Estimates for ideal, clean interfaces

ML-predicted r2SCAN+rVV10 gives I4/mmm TiAl3(112) on Pnma Ir2Si(001) an ideal work of separation of 4.31 J m⁻².
ML-predicted r2SCAN+rVV10 predicts that AlB2-type ThNi2(10-10) on orthorhombic La3TaO7(100) (remark: this method failed a lab check: work of separation) has an ideal work of separation of 1.52 J m⁻².
ML-predicted r2SCAN+rVV10 predicts that Fm-3m CaO(100) on Pmmn CrSBr(001) has an ideal work of separation of 0.32 J m⁻².
ML-predicted r2SCAN+rVV10 predicts that hexagonal Ti2AlC(0001) on hexagonal K3Bi(10-10) (remark: this method failed a lab check: work of separation) has an ideal work of separation of 1 J m⁻².
ML-predicted r2SCAN+rVV10 gives α-V3S(110) on hexagonal Zn(10-10) an ideal work of separation of 2.47 J m⁻².
ML-predicted r2SCAN+rVV10 predicts that cubic GeTe(111) on cubic PbS(100) has an ideal work of separation of 0.36 J m⁻².
ML-predicted r2SCAN+rVV10 gives cubic Cu3Au(100) on rhombohedral Sr3P2O8(01-12) (remark: this method failed a lab check: work of separation) an ideal work of separation of 0.82 J m⁻².
ML-predicted r2SCAN+rVV10 gives R-3c GaF3(01-12) on Fm-3m KH(100) an ideal work of separation of 0.52 J m⁻².
ML-predicted r2SCAN+rVV10 gives hexagonal Zn(10-10) on rhombohedral NaYS2(0001) (remark: this method failed a lab check: work of separation) an ideal work of separation of 0.44 J m⁻².
ML-predicted r2SCAN+rVV10 predicts that tetragonal Zr5Te4(110) on B2 TiTc(111) has an ideal work of separation of 2.17 J m⁻².
ML-predicted r2SCAN+rVV10 gives fcc Cu(110) on cubic GaP(111)B (remark: this method failed a lab check: work of separation) an ideal work of separation of 2.34 J m⁻².
ML-predicted r2SCAN+rVV10 gives hexagonal Zr5Si3(10-10) on cubic YSe(100) an ideal work of separation of 1.96 J m⁻².
ML-predicted r2SCAN+rVV10 gives hexagonal Re(10-11) on orthorhombic Ca2SiO4(100) (remark: this method failed a lab check: work of separation) an ideal work of separation of 1.24 J m⁻².
ML-predicted r2SCAN+rVV10 predicts that rhombohedral Ni3Se2(01-12) on cubic LaPd3(111) has an ideal work of separation of 1.54 J m⁻².
ML-predicted r2SCAN+rVV10 predicts that cubic TiRu(100) on fcc Pd(111) has an ideal work of separation of 5.4 J m⁻².
ML-predicted r2SCAN+rVV10 predicts that fcc Au(110) on hexagonal YGa2(10-11) has an ideal work of separation of 2.53 J m⁻².
ML-predicted r2SCAN+rVV10 gives bct Pa(110) on rhombohedral In6WO12(0001) (remark: this method failed a lab check: work of separation) an ideal work of separation of 4.18 J m⁻².
ML-predicted r2SCAN+rVV10 gives tetragonal FePt(001) on hexagonal Ru(10-11) an ideal work of separation of 5.25 J m⁻².
ML-predicted r2SCAN+rVV10 predicts that R-3m CaGa2As2(10-14) on C2/c Y2SiO5(11-1) has an ideal work of separation of 1.25 J m⁻².
ML-predicted r2SCAN+rVV10 predicts that Fd-3m Ti2C(100) on Fm-3m Pb(111) has an ideal work of separation of 1.85 J m⁻².
ML-predicted r2SCAN+rVV10 gives tetragonal TmOI(001) on trigonal Er2O2Se(0001) an ideal work of separation of 0.29 J m⁻².
ML-predicted r2SCAN+rVV10 predicts that hexagonal SrCuAs(10-10) on cubic RbCaF3(100) has an ideal work of separation of 0.55 J m⁻².
ML-predicted r2SCAN+rVV10 gives CsCl-type LiTl(110) on orthorhombic ScAlN2(110) [wurtzite (10-10)] (remark: this method failed a lab check: work of separation) an ideal work of separation of 1.68 J m⁻².
ML-predicted r2SCAN+rVV10 gives cubic SnF3(110) on B1 NaI(110) an ideal work of separation of 0.26 J m⁻².
ML-predicted r2SCAN+rVV10 gives orthorhombic FeAl3Si2(110) on hexagonal NbAu2(10-10) an ideal work of separation of 4.2 J m⁻².
ML-predicted r2SCAN+rVV10 predicts that orthorhombic PbCl2(001) on tetragonal Sr2TiO4(001) has an ideal work of separation of 0.57 J m⁻².
ML-predicted r2SCAN+rVV10 gives Pm-3m FeCo(110) on R3m Sb2TeSe2(0001) (remark: this method failed a lab check: work of separation) an ideal work of separation of 1.42 J m⁻².
ML-predicted r2SCAN+rVV10 predicts that Ag(001) on W-ended W2B(001) (CuAl2 structure) (remark: this method has passed no lab check, and failed one on pairs that react) has an ideal work of separation of 3.3 J m⁻².
ML-predicted r2SCAN+rVV10 predicts that D88 Ti5Si3(10-10) on hexagonal Pt2B(0001) has an ideal work of separation of 4.76 J m⁻².
ML-predicted r2SCAN+rVV10 gives tetragonal Pd4S(001) on hexagonal Ti(0001) an ideal work of separation of 5.23 J m⁻².
ML-predicted r2SCAN+rVV10 predicts that Co(0001) on a C-terminated antiperovskite-type Ti3AlC(111) substrate (remark: this method has passed no lab check, and failed one on pairs that react) has an ideal work of separation of 4.48 J m⁻².
ML-predicted r2SCAN+rVV10 gives tetragonal TaMoN(001) on B27-TiB(101) an ideal work of separation of 2.91 J m⁻².